Estimated by a model fitted to DFT

Formula, Method, Remark, Work of separation [J/m²]
Al(001) on a corundum-type Ga2O3(11−20) substrate, estimated r2SCAN+rVV10, this method failed a lab check: a work of adhesion's change between two substrates, 2.23
W(110) on a TaSi2(0001) substrate, estimated r2SCAN+rVV10, "this method has passed no lab check, and failed one on pairs that react", 5.1